compound & functional & interface energy per unit area [J/m^2] \\
\hline
GdSi2 on SiGe(110) & ML-r²SCAN & 0.6 \\
Au3Zn on 3C-SiC(001) & ML-r²SCAN & 1.1 \\
Ta2Si on BP(110) & ML-r²SCAN & 1.9 \\
ScSn$_2$/4H-SiC (000$\bar{1}$) contact & ML-r²SCAN & 1.2 \\
Cr$_3$Si/ZnSe (110) contact & ML-r²SCAN & 2.2 \\
MoRh$_3$/Ge (100) contact & ML-r²SCAN & 0.2 \\
MgPd on ZnO(0001) & ML-r²SCAN & -0.9 \\
RhSi/F-terminated diamond (100) contact & ML-r²SCAN & -2.4 \\
Zr$_6$FeAl$_2$/Si (110) contact, with Be segregation & ML-r²SCAN & -0.2 \\
Gd/GaN (0001) contact & ML-r²SCAN & -3.0 \\
LaCu$_2$/4H-SiC (000$\bar{1}$) contact & ML-r²SCAN & 1.2 \\
Pd$_2$B/AlGaAs$_2$ (001) contact & ML-r²SCAN & 0.6 \\
Ta$_2$Si/GaN (10$\bar{1}$0) contact & ML-r²SCAN & 1.7 \\
Hf2Au on InP(001) & ML-r²SCAN & -0.2 \\
YB$_{12}$/BAs (110) contact & ML-r²SCAN & 1.8 \\
ScSb/AlP (110) contact & ML-r²SCAN & 0.6 \\
Sc$_3$In/GaAs (110) contact & ML-r²SCAN & -1.5 \\
LaPt$_5$/AlGaAs$_2$ (001) contact & ML-r²SCAN & 0.3 \\
ZrRuSi/InP (110) contact & ML-r²SCAN & 0.6 \\
Ti$_3$Ir/CdSe (0001) contact & ML-r²SCAN & -0.4 \\
HfN on AlP(110) & ML-r²SCAN & 1.4 \\
Ti2AlC on ZnS(001) & ML-r²SCAN & -0.9 \\
Mg$_2$Cu/Ga$_2$AsSb (110) contact & ML-r²SCAN & 0.3 \\
Lu/AlGaAs$_2$ (110) contact & ML-r²SCAN & -2.6 \\